amorphous Ni86B14 oxynitride with 69% N by ML-r²SCAN+rVV10 (remark: a learned potential made the glass) -> formation energy -0.29 eV atom⁻¹
amorphous Ni52La38P10 by ML-r²SCAN (remark: a learned potential made the glass) -> formation energy -0.47 eV atom⁻¹
amorphous Fe58Co24B10P8 by ML-r²SCAN (remark: a learned potential made the glass) -> formation energy -0.03 eV atom⁻¹
non-crystalline La0.85Hf0.06Ti0.05Te0.04O1.57 by ML-r²SCAN+rVV10 (remark: a learned potential made the glass) -> formation energy -3.60 eV atom⁻¹
amorphous Si4Al80As16 by ML-r²SCAN+rVV10 (remark: a learned potential made the glass) -> formation energy -0.05 eV atom⁻¹
a-Ni0.74Ti0.09Si0.17 by ML-r²SCAN (remark: a learned potential made the glass) -> formation energy -0.31 eV atom⁻¹
non-crystalline Hf0.92Si0.08O2 by ML-r²SCAN+rVV10 (remark: a learned potential made the glass) -> formation energy -3.67 eV atom⁻¹
non-crystalline Sn0.45Ge0.48Te0.07 by ML-r²SCAN+rVV10 (remark: a learned potential made the glass) -> formation energy 0.15 eV atom⁻¹
non-crystalline Ti0.81Y0.1Al0.09O1.91 by ML-r²SCAN+rVV10 (remark: a learned potential made the glass) -> formation energy -3.37 eV atom⁻¹
amorphous Ge4Se96 by ML-r²SCAN+rVV10 (remark: a learned potential made the glass) -> formation energy 0.06 eV atom⁻¹
amorphous Sb52Sn30Al18 oxide by ML-r²SCAN+rVV10 (remark: a learned potential made the glass) -> formation energy -1.83 eV atom⁻¹
non-crystalline Ge0.12Si0.28Sb0.05Te0.55 by ML-r²SCAN+rVV10 (remark: a learned potential made the glass) -> formation energy 0.05 eV atom⁻¹
amorphous Zn53Si34Mg13 oxide by ML-r²SCAN+rVV10 (remark: a learned potential made the glass) -> formation energy -2.34 eV atom⁻¹
amorphous Zr50Ta22Hf19Ti9 oxide by ML-r²SCAN+rVV10 (remark: a learned potential made the glass) -> formation energy -3.50 eV atom⁻¹
non-crystalline Zr0.65Nb0.24Si0.11O2.12 by ML-r²SCAN+rVV10 (remark: a learned potential made the glass) -> formation energy -3.36 eV atom⁻¹
amorphous Si67La22B11 oxynitride with 67% N by ML-r²SCAN+rVV10 (remark: a learned potential made the glass) -> formation energy -1.82 eV atom⁻¹